Estimates, from a fitted model

Columns: ML-estimated Debye temperature [K]; ML-estimated shear modulus μ [GPa]; ML-estimated formation enthalpy [eV/atom]; ML-estimated incompressibility [GPa]; ML-estimated highest phonon frequency [cm-1]
Pb₂Mg₅O₆ is 404 57 -2.4 97 599
Au₀.₈₄Pt₀.₁₆V₂ is 325 72 -0.13 201 311
Bi₂GdSr is 156 22 -1.0 43.0 134
Mo3Au is 310 90 0.08 249 255
Cs₅B₃As₄ is 130 7.7 -0.36 15.2 1085
FeCaCsF₅ is 310 23 -3.3 49.7 509
RuLiAl₄ is 498 68 -0.40 103 443
Sn₃CdZn₂Ca₃ is 277 34 -0.51 48.5 212
Mn₀.₉₈Fe₀.₀₂B₁.₉₇ is 832 150 -0.23 171 879
Ni₀.₈₅V₁.₉₈Ta₀.₀₂Se₄ is 273 39 -0.76 82 301
Cu0.9Ni0.1Ge2 is 321 38 -0.01 98 256
Co4Rh3O10 is 428 63 -1.2 194 636
ZnSiSb₂ is 280 33 -0.06 59 354
Ba₀.₁₆Sr₀.₈₄Pb₃ is 134 17 -0.43 36.6 131
SmMnIn is 235 34 -0.37 60 201
YbSnRu3 is 258 60 -0.30 173 267
Rh₀.₈₉Ru₀.₁₁ is 468 150 0.00 263 239
CuIr₂Te₃.₇S₀.₃ is 161 25 -0.28 83 270
Mn0.8Ti0.2 is 447 79 -0.19 126 318
antiperovskite Co₃ZnC is 441 90 -0.04 197 687
IrYC₂ is 372 80 -0.44 192 1169
Zr2Ni0.76Fe0.24 is 225 24 -0.33 105 211
TmCo₀.₉Pd₀.₁Sn is 283 50 -0.60 105 244
LaZnSe3 is 236 27 -1.5 59 237